| Compound | Symmetry | Theory | Colour parameter L* |
|---|---|---|---|
| TaCo2B4 | Immm | ML-DFT (r2SCAN) | 77.6 |